# Properties predicted by machine learning

[ML-r2SCAN+rVV10] CsTa3SnSb4 in P6/mmm: predicted band gap = 0.0 eV